These calculated values have been blurred a little, so none is exact

monoclinic InGaZnO4 in P2/m, vacancy-vacancy pair (V(O)–V(O)), chemically ordered alloy; approximate DFT-HSE06; binding energy Eb (neutral defects, energy released on pairing) -0.06 eV
2H-WS2 in P63/mmc, Cl on S's site next to Mo on W's site; approximate DFT-HSE06; binding energy Eb (neutral defects, energy released on pairing) 0.4 eV
low quartz (SiO2), N-Na pair (N(O)–Na(i)); approximate DFT-HSE06; binding energy Eb (N(O)^0 + Na(i)^+1 → (N(O)–Na(i))^+1, energy released on pairing) 0.47 eV
wurtzite ZnO, interstitial As diffusion, charge state +3; approximate DFT-r2SCAN (remark: In r2SCAN a form with the displaced host atom further from the guest, or the host further rearranged, lies up to 0.4 eV below the lowest compact form); energy barrier for migration within the (0 0 1) plane 0.92 eV
o-HfO2 in Pca21, C-Ti pair (C(O)–Ti(Hf)); approximate DFT-HSE06 (remark: the host may rearrange around C_O–Ti_Hf(+6); C_O–Ti_Hf(+6) may not be converged; the host may rearrange around C_O–Ti_Hf(+4)); (+6/+4) transition level above the valence band 1.94 eV
wurtzite GaN in P63mc, Sn on Ga's site next to interstitial N; approximate DFT-HSE06; binding energy Eb (neutral defects, energy released on pairing) 1.25 eV
SrTiO3 in I4/mcm, Pt migration by the interstitial mechanism, tetragonal, charge +2; approximate DFT-r2SCAN; migration barrier for 3D diffusion 3.36 eV
diamond cubic Si in Fd-3m, vacancy-vacancy pair (V(Si)–V(Si)); approximate DFT-HSE06; (+1/0) donor level above the valence band 1 eV
theta-Al2O3, Hf-H pair (Hf(Al)–H(i)); approximate DFT-HSE06; (0/−1) acceptor level above the valence band 6.43 eV
zinc-blende SiC, B-P pair (B(C)–P(Si)); approximate DFT-HSE06; binding energy Eb (neutral defects, energy released on pairing) 2.55 eV
monoclinic HfZrO4 in Pc, Ta-H pair (Ta(Hf)–H(i)), chemically ordered alloy; approximate DFT-HSE06 (remark: some electrons of Ta_Hf–H_i(-3) may be the host's own); binding energy Eb (Ta(Hf)^-2 + H(i)^-1 → (Ta(Hf)–H(i))^-3, energy released on pairing) 0.73 eV
h-BN in P63/mmc, N-vacancy pair (N(B)–V(B)); approximate DFT-HSE06 (remark: v_B can rearrange into a lower defect); binding energy Eb (N(B)^0 + V(B)^-2 → (N(B)–V(B))^-2, energy released on pairing) 1.07 eV
wurtzite AlN in P63mc, Si on Al's site next to Zn on Al's site; approximate DFT-HSE06 (remark: at or just beyond a band edge in HSE06); (0/−2) transition level above the valence band 6.16 eV
rhombohedral LaAlO3, vacancy-vacancy pair (V(O)–V(O)); approximate DFT-HSE06; binding energy Eb (V(O)^+1 + V(O)^+1 → (V(O)–V(O))^+2, energy released on pairing) 0.36 eV
cubic Y2O3 in Ia-3, Ca-vacancy pair (Ca(Y)–V(Y)); approximate DFT-HSE06 (remark: Ca_Y–v_Y(+2) can rearrange into a lower defect; the host may rearrange around Ca_Y–v_Y(+2); the host may rearrange around v_Y(+2); a lower state of v_Y(+2) may be missing); binding energy Eb (Ca(Y)^0 + V(Y)^+2 → (Ca(Y)–V(Y))^+2, energy released on pairing) 0.74 eV
TiO2 in P42/mnm, F migration by the interstitial mechanism, rutile, charge -1; approximate DFT-r2SCAN (remark: In r2SCAN a form with the displaced host atom further from the guest, or the host further rearranged, lies up to 0.2 eV below the lowest compact form); migration energy barrier along the [0 0 1] direction 0.26 eV
2H-MoS2 in P63/mmc, C on S's site next to Cl on S's site; approximate DFT-HSE06; (0/−1) acceptor level above the valence band 0.95 eV
beta-Si3N4, C-P pair (C(N)–P(Si)); approximate DFT-HSE06; binding energy Eb (neutral defects, energy released on pairing) 4.3 eV